Estimates from a network trained on simulations for real and hypothetical materials:

Ti2Pd3Cu in P4mm by ML-r2SCAN -> longitudinal acoustic velocity 5.3 km/s
SrCu(SeO4)2 in P-1 by ML-r2SCAN -> longitudinal acoustic velocity 4.6 km/s